Machine-learning estimates, not calculations

With ML-r2SCAN+rVV10, we obtain for c-BN(110) on top of Te(10-10) a work of separation per unit area of 0.32 J/m2. Calculations on Zr(0001) on top of ZrNi3(10-11) with ML-r2SCAN+rVV10 yield a work of separation per unit area of 4.76 J/m2. Calculations on ZrAl3(001) on top of NaBr(100) with ML-r2SCAN+rVV10 (remark: this method failed a lab check: work of separation) yield a work of separation per unit area of 0.62 J/m2. Calculations on Immm LiC(101) on Fm-3m CdF2(110) with ML-r2SCAN+rVV10 yield a work of separation per unit area of 1.23 J/m2. Calculations on NdB3O6(10-1) on top of Cu3NbS4(100) with ML-r2SCAN+rVV10 yield a work of separation per unit area of 0.62 J/m2. With ML-r2SCAN+rVV10, we obtain for Os(0001) in contact with Sr-terminated SrHfO3(010) (remark: this method failed a lab check: a work of adhesion's change between two substrates) an interface separation energy of 0.93 J/m2. With ML-r2SCAN+rVV10, we obtain for Ta(110) in contact with N-terminated tungsten carbide-structured TaN(0001) (remark: this method has passed no lab check, and failed one on pairs that react) an interface separation energy of 6.57 J/m2. Calculations on CuZn(110) in contact with TiAl-terminated Ti3AlN(111) with ML-r2SCAN+rVV10 (remark: this method has passed no lab check, and failed one on pairs that react) yield an interface separation energy of 3.34 J/m2. With ML-r2SCAN+rVV10, we obtain for Fm-3m Co2MnSi(111) on Fm-3m PtSn2(111) a work of separation per unit area of 2.69 J/m2. With ML-r2SCAN+rVV10, we obtain for V3B2(100) on top of NbP(001) a work of separation per unit area of 4.85 J/m2. With ML-r2SCAN+rVV10, we obtain for F-43m GaAs(110) on Fm-3m K2Te(110) a work of separation per unit area of 0.5 J/m2. With ML-r2SCAN+rVV10, we obtain for P63/mmc BaNiO3(10-10) on I4/mmm Sr4As2O(101) a work of separation per unit area of 1.28 J/m2.